Estimates, from a fitted model

# ML-estimated κ_L [W/(m K)]; ML-estimated highest Raman-active frequency [cm⁻¹]
GeBi3AlTe7 is 0.483, 230
Cr2Sb2ZnZr is 3.45, 260
Cd2ZrTe2 (cadmium zirconium telluride) is 1.33, 200
Ta0.729Se0.081CoSb is 2.64, 290
Te7As4Pb is 0.65, 190
SrNi2Sb2 (strontium nickel antimonide) is 2.68, 210
Ce1.46Sb0.54O3 is 2.97, 600
Ce2Lu5Zr2Ti2Au2 is 2.95, 220